Surrogate-model predictions for materials that may not exist

Calculations on Li$_3$Ni$_4$AlS$_8$ [C2/m, monoclinic] with ML-r²SCAN yield a magnetic polarization J of 0.010 T. Calculations on Nd$_2$NiGeO$_6$ [P2$_1$/c, monoclinic] with ML-r²SCAN (remark: 4f moments left out) yield a magnetic polarization J of 0.002 T. Calculations on Gd$_3$Mn$_{11}$Cu$_6$Te$_{12}$S$_8$ [R$\bar{3}$m, rhombohedral] with ML-r²SCAN yield a magnetic polarization J of 0.005 T. With ML-r²SCAN+U, we obtain for FeIn7Ge8O28 [P1] a magnetic polarization J of 0.076 T.